Approximate values: calculated results with some random noise added.

Our approximate DFT-r2SCAN estimate of the segregation energy from bulk Al0.25Ga0.75As for Sc in place of Al or Ga at the interface of Al0.25Ga0.75As on GaAs(001) (0.78×10¹⁴ per cm²) is about 0.03 eV.
For Y on Ca's site in CaF2 (Fm-3m) (remark: the host may rearrange around Y_Ca(-1)), the approximate DFT-HSE06 charge-state transition level (1+/1-) referenced to the VBM is 9.17 eV.
The impurity-vacancy binding energy (positive for attraction) that approximate DFT-r2SCAN assigns to Au-vacancy-assisted migration of Au-site Ti in Au is 0.07 eV.
We consider the LuPd(110)/Sc2Te3(001) interface (remark: this method failed a lab check: a barrier's change between two metals on one substrate), for which the approximate r2SCAN+rVV10 with HSE06 band edges electron barrier height is 0.10 eV.
For Fe in the Mo matrix (T = 800 K), the approximate DFT-r2SCAN lowest site segregation energy ΔE_seg is -0.8 eV.
As for Mg migration by the vacancy mechanism in Cu (Fm-3m, fcc, on Cu's site, paired with a vacancy of Cu), the vacancy formation energy (Evf) with approximate DFT-r2SCAN comes out at 1.08 eV.
In the approximate DFT-HSE06 description of the Mg_Ti–Sc_Ti center in tetragonal SrTiO3 (remark: sensitive to the host's soft mode; the perfect host can distort, which the reference lacks; Mg_Ti–Sc_Ti(-1) has rearranged away from the named sites; the host may rearrange around Mg_Ti–Sc_Ti(-1)), the metastable charge-state transition level (1-/2-) referenced to the VBM is 1.34 eV.
Question: For a crystalline Ir3Hf/a-HfO2 gate stack, with 7 O/nm² at the interface (remark: a learned potential made the glass), what is the unrelaxed interfacial separation energy per unit area in approximate DFT-r2SCAN? Answer: 4.06 J/m^2.
For the relative energy (Ga site in the 2nd atomic layer of GaSb vs. main interface site) of Zn replacing Ga at the interface between InAs and the GaSb(001) substrate (incorporated dose: 1.33x10^14 at/cm2), approximate DFT-r2SCAN yields 0.0 eV.
Approximate HSE06 (Ansatz, on a learned potential's structure, mesh ang: 24) | a Σ5(210) grain boundary in Ir with Si in hole 1 | segregation energy per defect | -2.24 eV
As for the Mg_Si–O_C center in 4H-SiC, the binding energy of the complex for neutral defects (> 0 is attractive) with approximate DFT-HSE06 comes out at 6.23 eV.
Density functional theory with approximate DFT-HSE06 puts the metastable charge-state transition level (1+/0) under the CBM for the Va_O–Va_Si center in zircon (ZrSiO4) (remark: the host may rearrange around v_O–v_Si(+1); v_O–v_Si can rearrange into a lower defect) at about 3.60 eV.
The approximate DFT-HSE06 result for the migration barrier within the (0 0 1) plane of Sn interstitial migration in Al1 N1 (q=0) (remark: r2SCAN's barrier changed by +0.33 eV from the smaller supercell to the larger, so it may not be converged in the cell's size) is about 0.75 eV.
